Machine-learning estimates for known or invented materials

With ML-DFT (r2SCAN), we obtain for La2Ni3AuSb4 (space group P-4m2) a lowest plasmon excitation energy of 14.3 eV.
Calculations on P2Ag3In6 (space group P-62m) with ML-DFT (r2SCAN) yield a luminous transmittance T_lum for a 10 nm thin film of 16.0 %.
Calculations on SrMg6Zn (space group Amm2) with ML-DFT (r2SCAN) yield a R at λ = 550 nm of 82.4 %.
With ML-hybrid DFT (HSE06), we obtain for As on Se's site in RbAuSe (space group Cmcm) (remark: further charges may be stable) a (0/-1) acceptor level below the conduction band of 1.23 eV.
Calculations on NbTe8S2 (space group Cmc21) with ML-r2SCAN+rVV10 yield a luminous transmittance T_lum for a 10 nm thin film of 24.4 %.
With ML-r2SCAN+rVV10, we obtain for Cr(110) on a CaCO3(10−14) substrate an equilibrium interface separation deq of 1.88 Å.
Calculations on Ni4RuPt3Rh (space group Cmm2) with ML-DFT (r2SCAN) yield a ratio of bulk modulus to shear modulus of 2.36.
Calculations on Fe5O2F8 (space group P21) with ML-r2SCAN+rVV10 yield a frequency of the highest phonon mode of 672 1/cm.